Machine-learning estimates, not calculations

Crystal & Symmetry & System & Theory & Remark & Result \\
\hline
wurtzite GaN & - & Ni interstitial with the Mn_Ga substitutional defect as its nearest neighbour & ML-predicted HSE06 & shallow levels aren't counted & transition level above valence band (+2/+1) 0.52 eV \\
wurtzite AlN & - & complex of Ga at a N site and Li in place of one Al atom & ML-predicted HSE06 & shallow levels aren't counted & transition level above valence band (0/-1) 3.11 eV \\
alpha-quartz SiO2 & P3221 & interstitial Li and a vacant O site side by side & ML-estimated HSE06 & shallow levels aren't counted & E(+1/0) − E_VBM 5.91 eV \\
α-Al2O3 & - & one C atom in place of a host Al atom next to Ag substituting for Al & estimated HSE06 & shallow levels aren't counted & (-2/-3) level measured from the valence band maximum 5.79 eV \\
monoclinic HfO2 & - & first-neighbour pair formed by Mo occupying one Hf site and Br occupying one O site & surrogate HSE06 & shallow levels aren't counted & position of the 0/-1 level above the VBM 5.05 eV \\
Si2N2O & Cmc21 & Te occupying one O site as a nearest neighbour of substitutional Y on the Si site & estimated HSE06 & shallow levels aren't counted & thermodynamic +1/0 level above the valence band 1.87 eV \\
SiGe, ordered as zinc blende (the real alloy is random) & - & nearest-neighbor pair of a Ge vacancy and Bi at a Ge site & ML-HSE06 & shallow levels aren't counted & transition level above valence band (+1/0) 0.21 eV \\
bixbyite In2O3 & - & vacancy on the In sublattice immediately neighbouring the Mn_In substitutional defect & estimated HSE06 & shallow levels aren't counted & ε(-1/-2) − E_V 2.01 eV \\